Estimated by a model fitted to DFT

Crystal, Functional, Ideal work of separation [J m-2]
cubic LaH2 (111) grown on cubic SrTl (111), ML-estimated r2SCAN+rVV10, 1.14